crystal & method & remark & electron barrier [eV] \\
\hline
B2 HoMg(111) on top of cubic gallium antimonide (111)A & ML-r2SCAN+rVV10 with HSE06 band edges & this method failed a lab check; 4f levels left out & 0.4 \\
Fm-3m Al(110) on P21/m PbTi3O7(001) & ML-r2SCAN+rVV10 with HSE06 band edges & this method failed a lab check & 0.5 \\